Surrogate-model predictions

1. 4H-carborundum, Ru-Si pair (Ru_C–Si_C): estimated HSE binding energy for Ru_C⁺ + Si_C⁰ ⇌ (Ru_C-Si_C)⁺ (positive means attraction) 0.32 eV